Surrogate-model predictions for real and hypothetical materials (not first-principles results):

ML-r2SCAN with HSE06 band edges gives gallium nitride (10-10) covered by Y3Si5 (remark: this method failed a lab check) a Schottky barrier height for electrons of 0.70 eV.

ML-r2SCAN with HSE06 band edges gives SiGe(110) covered by RhSn (remark: this method failed a lab check) a Schottky barrier height for electrons of 0.77 eV.

ML-r2SCAN with HSE06 band edges predicts that cadmium selenide (0001) covered by YZn (remark: this method failed a lab check) has a Schottky barrier height for electrons of -0.54 eV.

ML-r2SCAN with HSE06 band edges gives 6H-SiC(000-1) covered by Y3Au2 (remark: this method failed a lab check) a Schottky barrier height for electrons of 1.47 eV.

ML-r2SCAN with HSE06 band edges predicts that H-terminated diamond(001) covered by Au3Cu (remark: this method failed a lab check) has a Schottky barrier height for electrons of 4.91 eV.

ML-r2SCAN with HSE06 band edges predicts that AlGaN2(10-10) covered by tantalum carbide (remark: this method failed a lab check) has a Schottky barrier height for electrons of 1.46 eV.

ML-r2SCAN with HSE06 band edges predicts that V2C on Si(111), with segregated O (remark: this method failed a lab check) has a Schottky barrier height for electrons of 0.50 eV.

ML-r2SCAN with HSE06 band edges gives GdB2 on AlGaN2(0001) (remark: this method failed a lab check; 4f levels left out) a Schottky barrier height for electrons of 0.99 eV.

ML-r2SCAN with HSE06 band edges gives MoN on SiGe(110) (remark: this method failed a lab check) a Schottky barrier height for electrons of 0.67 eV.

ML-r2SCAN with HSE06 band edges predicts that IrGa on GaN(10-10) (remark: this method failed a lab check) has a Schottky barrier height for electrons of 1.05 eV.

ML-r2SCAN with HSE06 band edges gives AlGaN2(10-10) covered by Hf2Ni (remark: this method failed a lab check) a Schottky barrier height for electrons of 1.39 eV.

ML-r2SCAN with HSE06 band edges gives RuO2 on 4H-SiC(0001) (remark: this method failed a lab check) a Schottky barrier height for electrons of 1.82 eV.

ML-r2SCAN with HSE06 band edges predicts that AlGaAs2(001) covered by MoIr (remark: this method failed a lab check) has a Schottky barrier height for electrons of 0.91 eV.

ML-r2SCAN with HSE06 band edges predicts that α-Ga2O3(0001) covered by osmium (remark: this method failed a lab check) has a Schottky barrier height for electrons of 1.31 eV.

ML-r2SCAN with HSE06 band edges gives Ag3Sb on AlGaSb2(001) (remark: this method failed a lab check) a Schottky barrier height for electrons of 0.58 eV.

ML-r2SCAN with HSE06 band edges predicts that c-BN(110) covered by titanium hydride (remark: this method failed a lab check) has a Schottky barrier height for electrons of 3.25 eV.